Crystal; Space group; Case; Functional; Result
YAgSe2; P-3m1; at 300 K; ML-r²SCAN; κL (isotopically pure) 0.9 W/m·K
Pb4BaSe5; R-3m; -; ML-r2SCAN+rVV10; κL (avg., isotopically pure, 300 K, r2SCAN-BTE) 0.9 W/m·K
UTlK2Se4; P2/m; -; ML-r2SCAN+rVV10; κL (avg., isotopically pure, 300 K, r2SCAN-BTE) 1.1 W/m·K
FeSmSr2O5; Ima2; evaluated at temperature T = 300 K; ML-r²SCAN; κL (isotopically pure) 1.8 W/m·K
Tc2Cd3CBr3O12; C2/m; evaluated at temperature T = 300 K; ML-r²SCAN; κL (isotopically pure) 1.5 W/m·K
Be4CaSrN4; P-3m1; evaluated at temperature T = 300 K; ML-r²SCAN; κL (isotopically pure) 15 W/m·K
Be9Cd3Se10S2; P63mc; at 300 K; ML-r²SCAN; κL (isotopically pure) 10 W/m·K
SiPt2CSeS; Pc; temperature: 300; ML-r²SCAN; κL (avg., isotopically pure, 300 K, r2SCAN-BTE) 44 W/m·K
NaRbSiS3; P-1; evaluated at temperature T = 300 K; ML-r²SCAN; κL (isotopically pure) 0.7 W/m·K
HfH2S; P-3m1; temperature: 300; ML-r2SCAN+rVV10; κL (avg., isotopically pure, 300 K, r2SCAN-BTE) 19 W/m·K
LiAs3O8; C2/c; -; ML-r²SCAN; κL (avg., isotopically pure, 300 K, r2SCAN-BTE) 11 W/m·K
Mn7Si2O18; P4_2/mnm; evaluated at temperature T = 300 K; ML-r2SCAN+U; κL (isotopically pure) 36 W/m·K
RhTcSi3; Pbcn; temperature: 300; ML-r²SCAN; κL (avg., isotopically pure, 300 K, r2SCAN-BTE) 4 W/m·K
Al5As4P; P21; temperature: 300; ML-r2SCAN+rVV10; κL (avg., isotopically pure, 300 K, r2SCAN-BTE) 52 W/m·K
Hf2InMnO6; P1; evaluated at temperature T = 300 K; ML-r2SCAN+U; κL (isotopically pure) 5 W/m·K
Cs4Pa3US12; Im-3m; at 300 K; ML-r2SCAN+rVV10; κL (isotopically pure) 2.3 W/m·K
FeFr2S2; I4/mcm; evaluated at temperature T = 300 K; ML-r2SCAN+rVV10; κL (isotopically pure) 1.1 W/m·K
aluminum fluoride; P2_1/m; evaluated at temperature T = 300 K; ML-r²SCAN; κL (isotopically pure) 12 W/m·K
Bi2Cu6Sr2S9; P-31m; evaluated at temperature T = 300 K; ML-r²SCAN; κL (isotopically pure) 1.1 W/m·K
platinum dioxide; P4_2/mnm; temperature: 300; ML-r²SCAN; κL (avg., isotopically pure, 300 K, r2SCAN-BTE) 124 W/m·K
SrLi4As2; R-3m; evaluated at temperature T = 300 K; ML-r²SCAN; κL (isotopically pure) 4 W/m·K
KCa2BO3Br2; Pmma; evaluated at temperature T = 300 K; ML-r²SCAN; κL (isotopically pure) 1.3 W/m·K
CsGaSe2; C2/c; temperature: 300; ML-r2SCAN+rVV10; κL (avg., isotopically pure, 300 K, r2SCAN-BTE) 0.9 W/m·K
RaCl2; Fm-3m; -; ML-r²SCAN; κL (avg., isotopically pure, 300 K, r2SCAN-BTE) 3.1 W/m·K
IrLiSe2; P2_1/m; evaluated at temperature T = 300 K; ML-r²SCAN; κL (isotopically pure) 5 W/m·K
Ga4CO4; Cmc2_1; evaluated at temperature T = 300 K; ML-r²SCAN; κL (isotopically pure) 28 W/m·K
V2Co2CaO8; C2/m; evaluated at temperature T = 300 K; ML-r2SCAN+U; κL (isotopically pure) 4 W/m·K
C3H5N3S; P2_1/c; evaluated at temperature T = 300 K; ML-r²SCAN; κL (isotopically pure) 1.6 W/m·K
Li4Sn3O8; P4132; -; ML-r²SCAN; κL (avg., isotopically pure, 300 K, r2SCAN-BTE) 4 W/m·K
VTiGa2O6; P2_1/c; evaluated at temperature T = 300 K; ML-r2SCAN+U; κL (isotopically pure) 7 W/m·K
Lu2OS2; C2/m; -; ML-r²SCAN; κL (avg., isotopically pure, 300 K, r2SCAN-BTE) 6 W/m·K
BeK2GeS4; P2_1; -; ML-r2SCAN+rVV10; κL (avg., isotopically pure, 300 K, r2SCAN-BTE) 1.0 W/m·K